# A fitted model's guesses for known or invented materials (not first-principles results)

We ran ML-r2SCAN+rVV10 on In8Bi3Sb3 (space group No. 5) and found that its mean sound speed is 1.54 km/s. We ran ML-DFT (r2SCAN) on Zr5Cu3NiSb8 (space group No. 129) and found that its elastic constant (C33) is 166 GPa. We ran ML-r2SCAN+rVV10 on Na2O (111) (antifluorite structure) covered by Ca (111) (remark: this method failed a lab check) and found that its contact angle is 112 degrees. When SrZrMg4 (space group F-43m) is calculated with ML-DFT (r2SCAN), the interband ε2 (0.5 eV) is 84. We ran ML-hybrid DFT (HSE06) on a H monovacancy in Na2PtH6 (space group No. 225) (remark: further charges may be stable) and found that its transition level below conduction band (+1/0) is 1.99 eV. When Ni40Ge5Ir6Pd4 (space group No. 12) is calculated with ML-DFT (r2SCAN), the cohesive energy with spin-orbit coupling is 4.73 eV/atom. When CaRhIrSi2 (space group No. 119) is calculated with ML-DFT (r2SCAN), the bulk over shear modulus is 1.49. When SrPtAs2O5 (space group No. 14) is calculated with ML-hybrid DFT (HSE06), the estimated least direct gap is 3.37 eV. We ran ML-r2SCAN+rVV10 and r2SCAN on Mg2HgCdSe4 (space group No. 121) and found that its largest shear thickness coupling k2 is 3.6 %. When CrSbO3 (space group Pnma) is calculated with ML-r2SCAN+rVV10, the estimated least direct gap is 1.90 eV. When a neutral Sn monovacancy in YRu2Sn2 (space group No. 139) (Sn-rich) is calculated with ML-DFT (r2SCAN), the unrelaxed formation energy is 4.26 eV. We ran ML-DFT (r2SCAN) on Mg2Zr3O8 (space group No. 12) and found that its isochoric specific heat at 298 K is 0.547 J/(g K). When Ti3W8In (space group No. 160) is calculated with ML-DFT (r2SCAN), the wavelength (dip in reflectance) is 487 nm. We ran ML-DFT (r2SCAN) on AgSbS2 (space group No. 148) (at 300 K) and found that its isochoric heat capacity is 1.64 MJ/(m³ K). When Cu4ZnRh3 (space group No. 139) is calculated with ML-DFT (r2SCAN), the interband ε2 (1.5 eV) is 26.7. When La4Dy2S9 (space group No. 19) is calculated with ML-r2SCAN+rVV10 (remark: 4f levels left out), the estimated least direct gap is 1.56 eV.